# Predictions of a model fitted to DFT for materials that may not exist (not calculations)

compound & symmetry & system & method & remark & trap depth Ec − Et (−/0) [eV] \\
\hline
BaS7 & C2 & S vacancy & ML-HSE06 & further charges may be stable & 0.6 \\
tetragonal MgCu2SiSe4 & I-42m, no. 121 & substitutional P impurity at the Si site (P(Si)) & ML-HSE06 & further charges may be stable & 0.5 \\
rhombohedral KAsF6 & R-3m, no. 166 & substitutional O impurity at the F site (O(F)) & ML-HSE06 & further charges may be stable & 3.2 \\
Cd2BeGeS4 & I-42m & Be on Cd's site & ML-HSE06 & further charges may be stable & 0.1 \\
rhombohedral NiCrO2 & R-3m, no. 166 & O self-interstitial (O(i)) & ML-HSE06 & further charges may be stable & 1.3 \\
ZnSe & R3m & Zn vacancy & ML-HSE06 & further charges may be stable & 1.9 \\
orthorhombic Ba2YC2O6F3 & Pbcn, no. 60 & substitutional N impurity at the O site (N(O)) & ML-DD-RSH-CAM & further charges may be stable & 5.1 \\
orthorhombic LaSbS3 & Pnma, no. 62 & substitutional Zr impurity at the La site (Zr(La)) & ML-r2SCAN+rVV10 with HSE06 band edges & further charges may be stable & 0.1 \\